# Machine-learning estimates

zircon-type ZrSiO4(100)/monoclinic Cu2GeS3(010) stack | ML-r2SCAN+rVV10 (remark: this method failed a lab check) | work of separation: 0.84 J/m²
I4/mmm SrGa4(112) on P21/m Zn3Mo2O9(001) | ML-r2SCAN+rVV10 (remark: this method failed a lab check) | work of separation: 0.98 J/m²
Fm-3m ZrB12(110) on I4/mmm MoSi2(001) | ML-r2SCAN+rVV10 (remark: this method failed a lab check) | work of separation: 3.39 J/m²
hexagonal Zr5Si3(0001)/monoclinic As2Te3(201) stack | ML-r2SCAN+rVV10 (remark: this method failed a lab check) | work of separation: 3.01 J/m²
cubic Mo3Ge(100)/A15 W(110) stack | ML-r2SCAN+rVV10 (remark: this method failed a lab check) | work of separation: 5.78 J/m²
oP10-CrB4(001)/cubic MgRh2O4(100) stack | ML-r2SCAN+rVV10 (remark: this method failed a lab check) | work of separation: 4.50 J/m²
α-GaF3(10-14)/cubic Ge(110) stack, fit 2 | ML-r2SCAN+rVV10 (remark: this method failed a lab check) | work of separation: 1.02 J/m²
tetragonal BaTiO3(110)/fcc Cu(110) stack, fit 3 | ML-r2SCAN+rVV10 (remark: this method failed a lab check) | work of separation: 1.32 J/m²